amorphous N0.53H0.25C0.22 (mass density 2.187 g cm⁻³) by ML-r2SCAN+rVV10 (remark: a learned potential made the glass) => formation energy relative to the pure elements -0.18 eV per atom
amorphous As29Si28Se27Te16 by ML-r2SCAN+rVV10 (remark: a learned potential made the glass) => formation energy relative to the pure elements -0.09 eV per atom